crystal, space group, method, remark, result
melt-quenched amorphous Si32.8Ta2.1O53.4N11.7, -, ML-r2SCAN+rVV10, a learned potential made the glass, ΔEf -2.56 eV/atom
"melt-quenched amorphous arsenic-antimony-tellurium (42 at.% As, 9 at.% Sb and 49 at.% Te)", -, ML-HSE06 hybrid DFT, a learned potential made the glass, estimated electronic band gap ignoring tail states 1.31 eV
Mg2Sn(111) [Fm-3m] covered by Os(0001) [P63/mmc], -, ML-r2SCAN+rVV10 with HSE06 band edges, this method failed a lab check, n-SBH -0.20 eV
Sc2Mg3, P4/mmm, ML-r2SCAN meta-GGA, -, compression modulus 48.5 GPa